# Estimates from a network trained on simulations for materials that may not exist (not first-principles results)

B12H22N4O10 in P-1
functional: ML-r2SCAN+rVV10
hole eff. mass: 11.5 m_0

Dy2GeO6Pd in Imma
functional: ML-r2SCAN
hole eff. mass: 1.63 m_0

AsGa4Ir3O12 in Cc
functional: ML-r2SCAN
hole eff. mass: 4.4 m_0

AlW3O8 in P-1
functional: ML-r2SCAN+U
hole eff. mass: 4.3 m_0

caesium periodate (CsIO4) in Immm
functional: ML-r2SCAN
hole eff. mass: 6.7 m_0

ScGaHfO5 in Cmc21
functional: ML-r2SCAN
hole eff. mass: 2.46 m_0

CuAu3Ga3AlTe8 in P-4
functional: ML-r2SCAN+rVV10
hole eff. mass: 0.43 m_0

aluminium monoxide (AlO) in Imm2
functional: ML-r2SCAN
hole eff. mass: 0.90 m_0

AlCo3F24Sb8 in C2/m
functional: ML-r2SCAN
hole eff. mass: 14.2 m_0

ILiO6Si in P-31c
functional: ML-r2SCAN
hole eff. mass: 5.4 m_0

O8SbTe2Tl in P-3m1
functional: ML-r2SCAN+U
hole eff. mass: 3.3 m_0

ScGa3O6 in R-3m
functional: ML-r2SCAN
hole eff. mass: 2.77 m_0

Co3H7C3ClO3 in P21/m
functional: ML-r2SCAN+rVV10
hole eff. mass: 10.7 m_0

Ba8FeGe4H24N2S10 in I-4
functional: ML-r2SCAN+rVV10
hole eff. mass: 18.0 m_0

EuK3O8P2 in P-3m1
functional: ML-r2SCAN
hole eff. mass: 7.0 m_0

Cl12Ir2LiNaTl2 in P2/m
functional: ML-r2SCAN+U+rVV10
hole eff. mass: 3.5 m_0